ML-r²SCAN+rVV10 shifted to the HSE06 gap predicts that orthorhombic Ca$_{3}$GeSe$_{4}$ in Pmn2$_{1}$, #31 has an efficiency of an ideal solar cell 0.5 μm thick by direct absorption of 12.6 %.
ML-r²SCAN+U shifted to the HSE06 gap predicts that orthorhombic Cs$_{3}$Ti$_{2}$Br$_{9}$ in Cmc2$_{1}$, #36 has an efficiency of an ideal solar cell 0.5 μm thick by direct absorption of 5.7 %.
ML-r²SCAN+rVV10 shifted to the HSE06 gap gives monoclinic Rb$_{2}$OsO$_{2}$Br$_{4}$ in P2$_{1}$/m, #11 an efficiency of an ideal solar cell 0.5 μm thick by direct absorption of 1.7 %.
ML-r²SCAN shifted to the HSE06 gap + SOC predicts that monoclinic Rb$_{2}$PrBiSe$_{4}$ in P2/m, #10 has an efficiency of an ideal solar cell 0.5 μm thick by direct absorption of 19.9 %.
ML-r²SCAN+rVV10 shifted to the HSE06 gap gives tetragonal Sr$_{4}$SbAsO in I4mm, #107 an efficiency of an ideal solar cell 0.5 μm thick by direct absorption of 24.1 %.
ML-r²SCAN+U shifted to the HSE06 gap gives monoclinic Fe(HfO)$_{2}$(PO$_{4}$)$_{2}$ in P2$_{1}$/c, #14 an efficiency of an ideal solar cell 0.5 μm thick by direct absorption of 0.2 %.
ML-r²SCAN shifted to the HSE06 gap gives KLi7CdF10 in Fm-3m an efficiency of an ideal solar cell 0.5 μm thick by direct absorption of 0.0 %.
ML-r²SCAN shifted to the HSE06 gap gives rhombohedral Ca$_{3}$SrMg$_{2}$Te$_{2}$O$_{12}$ in R3m, #160 an efficiency of an ideal solar cell 0.5 μm thick by direct absorption of 0.0 %.
ML-r²SCAN+U shifted to the HSE06 gap gives rhombohedral FrNiAsO$_{4}$ in R$\bar{3}$, #148 an efficiency of an ideal solar cell 0.5 μm thick by direct absorption of 0.0 %.
ML-r²SCAN shifted to the HSE06 gap predicts that AgBi2F12 in P-1 has an efficiency of an ideal solar cell 0.5 μm thick by direct absorption of 3.4 %.
ML-r²SCAN+U+rVV10 shifted to the HSE06 gap gives monoclinic KMgICl$_{2}$ in P2$_{1}$/m, #11 an efficiency of an ideal solar cell 0.5 μm thick by direct absorption of 0.0 %.
ML-r²SCAN+rVV10 shifted to the HSE06 gap predicts that Hg(AsF6)Br in P1 has an efficiency of an ideal solar cell 0.5 μm thick by direct absorption of 1.8 %.
ML-r²SCAN+U shifted to the HSE06 gap predicts that HgMn(TeO4)2 in C2/m has an efficiency of an ideal solar cell 0.5 μm thick by direct absorption of 16.3 %.
ML-r²SCAN+U+rVV10 shifted to the HSE06 gap gives monoclinic Sr$_{2}$NiMo$_{2}$As$_{4}$F$_{16}$ in P2$_{1}$/c, #14 an efficiency of an ideal solar cell 0.5 μm thick by direct absorption of 3.8 %.
ML-r²SCAN shifted to the HSE06 gap predicts that BiHfSbO6 in P-31c has an efficiency of an ideal solar cell 0.5 μm thick by direct absorption of 0.3 %.
ML-r²SCAN shifted to the HSE06 gap predicts that monoclinic Mg$_{2}$Sc$_{2}$(B$_{2}$O$_{5}$)(BO$_{3}$)$_{2}$ in C2/c, #15 has an efficiency of an ideal solar cell 0.5 μm thick by direct absorption of 0.1 %.